Machine-learning estimates, not calculations

* ZrO2 [P2_1/c], interstitial rhenium diffusion, monoclinic, q = +2: surrogate r2SCAN migration barrier 3.01 eV
* CdTe, interstitial silicon diffusion, q = +4: ML-HSE06 migration barrier 1.38 eV
* SiC [F-43m], Fe migration by the vacancy mechanism, 3C, on Si's site, paired with a vacancy of Si, charge 0: ML-predicted r2SCAN migration barrier 4.93 eV
* GeO2 [P4_2/mnm], interstitial calcium diffusion, rutile, q = +2: ML-r2SCAN migration barrier 0.39 eV
* Sc2O3 [Ia-3], tantalum–vacancy pair moving on the scandium sublattice, bixbyite, q = -2: surrogate HSE06 migration barrier 3.25 eV
* ZnTe [F-43m], Sn migration by the vacancy mechanism, zinc-blende, on Zn's site, paired with a vacancy of Zn, charge -2: estimated HSE06 migration barrier 1.52 eV
* ZnS [F-43m], aluminum–vacancy pair moving on the zinc sublattice, zinc-blende, q = -1: estimated r2SCAN migration barrier 1.72 eV